These calculated values have been blurred a little, so none is exact

According to approximate r2SCAN, vacancy-mediated Fe diffusion on the Y sublattice in bixbyite Y2O3 (No. 206) (charge state -3, unpaired electrons: 5) has a migration barrier in all three dimensions of 2.14 eV.
At the approximate r2SCAN level, Sn migration by the interstitial mechanism in AlAs (F-43m) (zinc-blende, charge +2) shows a migration barrier in all three dimensions of 1.2 eV.
At the approximate r2SCAN level, migration of the F interstitial in rhombohedral LaAlO3 (No. 167) (charge state +1) (remark: r2SCAN's barrier changed by +0.34 eV from the smaller supercell to the larger, so it may not be converged in the cell's size; At the highest saddle the closed shell isn't the lowest electronic state) shows a migration barrier within the (0 0 1) plane of 3.21 eV.
At the approximate r2SCAN level, vacancy-mediated Ga diffusion on the Al sublattice in AlN (charge state -3) shows a migration barrier within the (0 0 1) plane of 2.23 eV.
According to approximate r2SCAN, migration of the Pt interstitial in 4H-SiC (No. 186) (charge state +2) has a migration barrier within the (0 0 1) plane of 1.48 eV.
At the approximate r2SCAN level, migration of the Mn interstitial in ZnO (charge state +2, unpaired electrons: 5) shows a migration barrier in all three dimensions of 0.36 eV.
According to approximate r2SCAN, migration of the Fe interstitial in rhombohedral YOF (No. 166) (charge state +1, unpaired electrons: 3) has a migration barrier within the (0 0 1) plane of 2.78 eV.
According to approximate r2SCAN, Ga migration by the interstitial mechanism in Si2N2O (Cmc21) (orthorhombic, charge +1) has a ΔEm ([0 0 1] direction) of 0.5 eV.